Machine-learning estimates, not calculations

[ML-predicted r2SCAN+rVV10] I4/mcm Ta2Ni(110) grown on Fm-3m TbAs(100): work of separation = 2.91 J m⁻²
[ML-predicted r2SCAN+rVV10] Im-3m Mo(111) grown on Pm-3m Ba3SnO(100): work of separation = 2.11 J m⁻²